the vanadium diselenide/single-layer α-In₂Se₃ (tetrahedral indium down) junction was studied in ML-r2SCAN+rVV10 with HSE06 band edges (remark: this method failed a lab check), where its electron barrier height equals 1.12 eV.
A neutral Pt-site vacancy (V_Pt) in Y₂TiPt₃ [P-1, No. 2] (Pt-rich regime) was studied in ML-r²SCAN, where its defect formation energy equals 2.90 eV.
Within ML-r²SCAN, Ga₃TaO₇ [P-1, No. 2] is found to have a high-frequency relative permittivity of 4.12.
Eu₂F₅ [C2/c, No. 15] was studied in ML-r2SCAN+rVV10, where its ΔH_f equals -3.92 eV atom⁻¹.
Within ML-r²SCAN, NaY₁₇Ni₃Se₁₂S₃ [P3, No. 143] is found to have an intraband plasma frequency of 1.46 eV.
Within ML-HSE, an Ag antisite on the Mg site (Ag_Mg) in AgMg₂AlS₄ [I-42m, No. 121] (remark: further charges may be stable) is found to have a charge-state transition level (+/0) referenced to the VBM of 0.11 eV.
Within ML-r²SCAN, MgIn3GeN5 [P21] is found to have an ε_∞ (r2SCAN) of 6.40.
Within ML-r2SCAN+rVV10, amorphous Ni72Mg28 oxide (remark: a learned potential made the glass) is found to have a formation energy E_f of -1.83 eV atom⁻¹.